Within ML-r²SCAN, a-SiO2/(Pm,Zr)O_x/a-HfO2 (Pm:Zr = 75:25 in the interlayer) (remark: a learned potential made the glass; this method failed a lab check; the HfO2 is largely crystalline) is found to have a threshold voltage shift ΔV_th of -0.441 V. a-SiO2/(Bi,Ta)O_x/a-HfO2 (Bi:Ta = 75:25 in the interlayer) was studied in ML-r²SCAN (remark: a learned potential made the glass; this method failed a lab check; the HfO2 is largely crystalline), where its threshold voltage shift ΔV_th equals -0.592 V. the a-SiO2/a-HfO2 interface with Tb–Tl oxide interlayer (cation ratio 50:50, total cation dose 3.6×10¹⁴ cm⁻²) was studied in ML-r²SCAN (remark: a learned potential made the glass; this method failed a lab check; the HfO2 is largely crystalline), where its threshold voltage shift ΔV_th equals -0.804 V. Within ML-r²SCAN, a-SiO2/(In,P)O_x/a-HfO2 (In:P = 75:25 in the interlayer) (remark: a learned potential made the glass; this method failed a lab check; the HfO2 is largely crystalline) is found to have a threshold voltage shift ΔV_th of -0.190 V. a-SiO2/(Te,La)O_x/a-HfO2 (Te:La = 75:25 in the interlayer) was studied in ML-r²SCAN (remark: a learned potential made the glass; this method failed a lab check; the HfO2 is largely crystalline), where its threshold voltage shift ΔV_th equals -0.728 V. a-SiO2/(Sr,Be)O_x/a-HfO2 (Sr:Be = 75:25 in the interlayer) was studied in ML-r²SCAN (remark: a learned potential made the glass; this method failed a lab check; the HfO2 is largely crystalline), where its threshold voltage shift ΔV_th equals -0.956 V. a-SiO2/(Sc,Na)O_x/a-HfO2 (Sc:Na = 75:25 in the interlayer) was studied in ML-r²SCAN (remark: a learned potential made the glass; this method failed a lab check; the HfO2 is largely crystalline), where its threshold voltage shift ΔV_th equals -0.622 V. a-SiO2/(Tb,Ce)O_x/a-HfO2 (Tb:Ce = 75:25 in the interlayer) was studied in ML-r²SCAN (remark: a learned potential made the glass; this method failed a lab check; the HfO2 is largely crystalline), where its threshold voltage shift ΔV_th equals -0.453 V. Within ML-r²SCAN, a-SiO2/(Ce,Ag)O_x/a-HfO2 (Ce:Ag = 75:25 in the interlayer) (remark: a learned potential made the glass; this method failed a lab check; the HfO2 is largely crystalline) is found to have a threshold voltage shift ΔV_th of -0.571 V. Within ML-r²SCAN, a-SiO2/(Ce,Nb)O_x/a-HfO2 (Ce:Nb = 50:50 in the interlayer) (remark: a learned potential made the glass; this method failed a lab check; the HfO2 is largely crystalline) is found to have a threshold voltage shift ΔV_th of -0.437 V. amorphous SiO2/HfO2 with an oxide layer of 75% Te and 25% Mg was studied in ML-r²SCAN (remark: a learned potential made the glass; this method failed a lab check; the HfO2 is largely crystalline), where its threshold voltage shift ΔV_th equals -0.727 V. a-SiO2/(Ba,La)O_x/a-HfO2 (Ba:La = 75:25 in the interlayer) was studied in ML-r²SCAN (remark: a learned potential made the glass; this method failed a lab check; the HfO2 is largely crystalline), where its threshold voltage shift ΔV_th equals -1.213 V. Within ML-r²SCAN, amorphous SiO2/HfO2 with an oxide layer of 50% Na and 50% Ta (remark: a learned potential made the glass; this method failed a lab check; the HfO2 is largely crystalline) is found to have a threshold voltage shift ΔV_th of -0.982 V. Within ML-r²SCAN, a-SiO2/(Ca,U)O_x/a-HfO2 (Ca:U = 50:50 in the interlayer) (remark: a learned potential made the glass; this method failed a lab check; the HfO2 is largely crystalline) is found to have a threshold voltage shift ΔV_th of -0.382 V. Within ML-r²SCAN, a-SiO2/(La,Tm)O_x/a-HfO2 (La:Tm = 50:50 in the interlayer) (remark: a learned potential made the glass; this method failed a lab check; the HfO2 is largely crystalline) is found to have a threshold voltage shift ΔV_th of -0.456 V. a-SiO2/(Sn,Ga)O_x/a-HfO2 (Sn:Ga = 75:25 in the interlayer) was studied in ML-r²SCAN (remark: a learned potential made the glass; this method failed a lab check; the HfO2 is largely crystalline), where its threshold voltage shift ΔV_th equals 0.019 V.